Predictions of a model fitted to DFT for possibly hypothetical materials (not first-principles results)

amorphous Sc77Si17Nb6 oxide was studied in ML-r2SCAN+rVV10 (remark: a learned potential made the glass), where its Young's modulus (Y) equals 121 GPa.

a-Ge-Te-Si-As (32 at.% Te, 13 at.% Si and 4 at.% As, balance Ge) was studied in ML-r2SCAN+rVV10 (remark: a learned potential made the glass), where its Young's modulus (Y) equals 44.7 GPa.

Within ML-r2SCAN+rVV10, a-Si$_{0.952}$C$_{0.048}$:H (17 at.% H, mass density 2.647 g cm⁻³) (remark: a learned potential made the glass) is found to have a Young's modulus (Y) of 136 GPa.

Within ML-r²SCAN, amorphous Fe-B-Ni alloy (21 at.% B and 14 at.% Ni, balance Fe) (remark: a learned potential made the glass; the modulus is about 15% above a fully relaxed glass's) is found to have a Young's modulus (Y) of 171 GPa.

Within ML-r2SCAN+rVV10, a-Te-In-Ge-S (31 at.% In, 22 at.% Ge and 6 at.% S, balance Te) (remark: a learned potential made the glass) is found to have a Young's modulus (Y) of 32.1 GPa.

Within ML-r2SCAN+rVV10, a-Se-Te-Hf (11 at.% Te and 4 at.% Hf, balance Se) (remark: a learned potential made the glass) is found to have a Young's modulus (Y) of 13.7 GPa.

Within ML-r2SCAN+rVV10, amorphous aluminum zirconium phosphorus strontium oxide (Al$_{0.53}$Zr$_{0.24}$P$_{0.17}$Sr$_{0.06}$O$_{1.76}$) (remark: a learned potential made the glass) is found to have a Young's modulus (Y) of 108 GPa.

Within ML-r2SCAN+rVV10, a-Te-Na-As (12 at.% Na and 11 at.% As, balance Te) (remark: a learned potential made the glass) is found to have a Young's modulus (Y) of 20.2 GPa.

Within ML-r2SCAN+rVV10, a-SiB$_{0.087}$ (mass density 2.458 g cm⁻³) (remark: a learned potential made the glass) is found to have a Young's modulus (Y) of 126 GPa.

a-Sc-Hf-O (cation ratio Sc:Hf = 84:16) was studied in ML-r2SCAN+rVV10 (remark: a learned potential made the glass), where its Young's modulus (Y) equals 141 GPa.

Within ML-r2SCAN+rVV10, a-Te-S-P (24 at.% S and 19 at.% P, balance Te) (remark: a learned potential made the glass) is found to have a Young's modulus (Y) of 18.1 GPa.

Within ML-r2SCAN+rVV10, a-Te-Ge-P-Si (30 at.% Ge, 14 at.% P and 7 at.% Si, balance Te) (remark: a learned potential made the glass) is found to have a Young's modulus (Y) of 26.7 GPa.

amorphous C53N47 at 1.997 g/cm³ was studied in ML-r2SCAN+rVV10 (remark: a learned potential made the glass), where its Young's modulus (Y) equals 133 GPa.

Within ML-r2SCAN+rVV10, amorphous silicon tellurium lanthanum oxide (Si$_{0.68}$Te$_{0.17}$La$_{0.15}$O$_{1.925}$) (remark: a learned potential made the glass) is found to have a Young's modulus (Y) of 59 GPa.

a-C-Si-N-Ni (28 at.% Si, 11 at.% N and 8 at.% Ni, balance C, mass density 3.148 g cm⁻³) was studied in ML-r2SCAN+rVV10 (remark: a learned potential made the glass), where its Young's modulus (Y) equals 343 GPa.

Within ML-r2SCAN+rVV10, amorphous Si50Se29Sn21 oxide (remark: a learned potential made the glass) is found to have a Young's modulus (Y) of 57 GPa.

Within ML-r2SCAN+rVV10, a-B$_{0.416}$N$_{0.584}$:H (11 at.% H, mass density 2.975 g cm⁻³) (remark: a learned potential made the glass) is found to have a Young's modulus (Y) of 456 GPa.

Within ML-r²SCAN, a-Zr-B-P (24 at.% B and 18 at.% P, balance Zr) (remark: a learned potential made the glass; the modulus is about 15% above a fully relaxed glass's) is found to have a Young's modulus (Y) of 140 GPa.

Within ML-r2SCAN+rVV10, amorphous yttrium tantalum lanthanum oxide (Y$_{0.65}$Ta$_{0.22}$La$_{0.13}$O$_{1.72}$) (remark: a learned potential made the glass) is found to have a Young's modulus (Y) of 107 GPa.

Within ML-r2SCAN+rVV10, a-Ge-Te-S-Si (37 at.% Te, 16 at.% S and 10 at.% Si, balance Ge) (remark: a learned potential made the glass) is found to have a Young's modulus (Y) of 26.4 GPa.

Within ML-r2SCAN+rVV10, a-Se-Sb-Sn (28 at.% Sb and 26 at.% Sn, balance Se) (remark: a learned potential made the glass) is found to have a Young's modulus (Y) of 24.9 GPa.

Within ML-r2SCAN+rVV10, amorphous In42Mg37C21 oxide (remark: a learned potential made the glass) is found to have a Young's modulus (Y) of 103 GPa.

a-Mo-H (31 at.% H, balance Mo, mass density 2.461 g cm⁻³) was studied in ML-r2SCAN+rVV10 (remark: a learned potential made the glass), where its Young's modulus (Y) equals 231 GPa.

amorphous tantalum hafnium oxide (Ta$_{0.67}$Hf$_{0.33}$O$_{2.335}$) was studied in ML-r2SCAN+rVV10 (remark: a learned potential made the glass), where its Young's modulus (Y) equals 106 GPa.

a-SrLaON (33.2 at.% Sr, 17.9 at.% La, 26.9 at.% O and 22 at.% N) was studied in ML-r2SCAN+rVV10 (remark: a learned potential made the glass), where its Young's modulus (Y) equals 48.2 GPa.

amorphous Co-Hf-Y-Fe alloy (12 at.% Hf, 9 at.% Y and 8 at.% Fe, balance Co) was studied in ML-r²SCAN (remark: a learned potential made the glass; the modulus is about 15% above a fully relaxed glass's), where its Young's modulus (Y) equals 120 GPa.

amorphous aluminum silicon titanium oxide (Al$_{0.74}$Si$_{0.18}$Ti$_{0.08}$O$_{1.63}$) was studied in ML-r2SCAN+rVV10 (remark: a learned potential made the glass), where its Young's modulus (Y) equals 136 GPa.

amorphous Ni-Nb-B alloy (18 at.% Nb and 7 at.% B, balance Ni) was studied in ML-r²SCAN (remark: a learned potential made the glass; the modulus is about 15% above a fully relaxed glass's), where its Young's modulus (Y) equals 136 GPa.

Within ML-r2SCAN+rVV10, amorphous boron silicon aluminum oxide (B$_{0.46}$Si$_{0.39}$Al$_{0.15}$O$_{1.695}$) (remark: a learned potential made the glass) is found to have a Young's modulus (Y) of 46.4 GPa.

amorphous Hf53Si41Al6 oxynitride with 34% N was studied in ML-r2SCAN+rVV10 (remark: a learned potential made the glass), where its Young's modulus (Y) equals 143 GPa.

amorphous Co71Lu19Si10 oxide was studied in ML-r2SCAN+rVV10 (remark: a learned potential made the glass), where its Young's modulus (Y) equals 101 GPa.

Within ML-r2SCAN+rVV10, a-Ta-Hf-O (28 at.% Hf and 5 at.% O, balance Ta, mass density 2.349 g cm⁻³) (remark: a learned potential made the glass) is found to have a Young's modulus (Y) of 128 GPa.